Estimates for ideal, clean interfaces

[ML-estimated r2SCAN+rVV10] Fddd TiSi2(001) on Fm-3m ZrO2(111) (remark: this method failed a lab check: work of separation): separation work = 1.37 J m-2
[ML-estimated r2SCAN+rVV10] Pmmn RuB2(001) on Pbcn AlTaO4(010) (remark: this method failed a lab check: work of separation): separation work = 1.58 J m-2
[ML-estimated r2SCAN+rVV10] Ti2InN(0001) grown on rhombohedral MoS2(0001) (remark: this method failed a lab check: work of separation): separation work = 2.94 J m-2
[ML-estimated r2SCAN+rVV10] AgMg(110)/MoO2(100) interface (remark: this method has passed no lab check, and failed one on pairs that react): ideal work of separation (W_sep) = 1.75 J m-2
[ML-estimated r2SCAN+rVV10] Pnma HfSi(110) on Fd-3m SrPd2(100): separation work = 2.55 J m-2
[ML-estimated r2SCAN+rVV10] Zn(0001)/Pb-terminated PbTiO3(100) interface (remark: this method failed a lab check: a work of adhesion's change between two substrates): ideal work of separation (W_sep) = 0.5 J m-2
[ML-estimated r2SCAN+rVV10] ZnTiO3(10-14) grown on Y2Si2O7(110): separation work = 1.51 J m-2
[ML-estimated r2SCAN+rVV10] P4/mmm TiAlN2(110) [rock salt (100)] on I4/m Ba2CaWO6(110) (remark: this method failed a lab check: work of separation): separation work = 2.84 J m-2
[ML-estimated r2SCAN+rVV10] FeRh(100) grown on SrSnO3(010) (remark: this method failed a lab check: work of separation): separation work = 3.31 J m-2
[ML-estimated r2SCAN+rVV10] CoSi(100) grown on BaHBr(001) (remark: this method failed a lab check: work of separation): separation work = 0.7 J m-2
[ML-estimated r2SCAN+rVV10] NbAu2(11-20) grown on Al(110): separation work = 3 J m-2
[ML-estimated r2SCAN+rVV10] Co2FeAl(110) grown on BeO(10-10) (remark: this method failed a lab check: work of separation): separation work = 0.82 J m-2
[ML-estimated r2SCAN+rVV10] Pm-3m FeCo(110) on Fm-3m Pb(110): separation work = 2.05 J m-2
[ML-estimated r2SCAN+rVV10] Fm-3m NaBr(100) on I4/mmm SnF4(001): separation work = 0.27 J m-2
[ML-estimated r2SCAN+rVV10] Nb3B4(001) grown on Ta2N(10-10): separation work = 4.14 J m-2
[ML-estimated r2SCAN+rVV10] Fe3Si(110) grown on HoS(100): separation work = 2.06 J m-2
[ML-estimated r2SCAN+rVV10] LaTe(100) grown on RuAs2(101) (remark: this method failed a lab check: work of separation): separation work = 2.09 J m-2
[ML-estimated r2SCAN+rVV10] NbIr3(111) grown on Nb4AlC3(0001): separation work = 5.46 J m-2
[ML-estimated r2SCAN+rVV10] Ge(111) grown on YAlO3(100): separation work = 1.18 J m-2
[ML-estimated r2SCAN+rVV10] VRh3(100) grown on Sn(100): separation work = 3.44 J m-2
[ML-estimated r2SCAN+rVV10] TaB2(0001) grown on Rb2PtC2(10-10) (remark: this method failed a lab check: work of separation): separation work = 0.83 J m-2
[ML-estimated r2SCAN+rVV10] YbSi2(10-11) grown on HoHg(110): separation work = 1.96 J m-2
[ML-estimated r2SCAN+rVV10] Pm-3m LaPd3(100) on Pm-3m ScF3(110) (remark: this method failed a lab check: work of separation): separation work = 0.81 J m-2
[ML-estimated r2SCAN+rVV10] MgAu(111) grown on Ti2InN(0001): separation work = 3.3 J m-2